compound & space group & functional & absolute infrared intensity of the most intense band [km/mol] \\
\hline
LaBiS$_3$ & P2$_1$/m, monoclinic & ML-r2SCAN+rVV10 and r2SCAN & 956 \\
Rb$_4$InBr$_5$ & I4, tetragonal & ML-r2SCAN+rVV10 and HSE06 & 200 \\
Ca$_2$SnGeP$_4$ & I-4, tetragonal & ML-r²SCAN & 1191 \\
In2V5O13 & P2/c & ML-r2SCAN+U and HSE06 & 3203 \\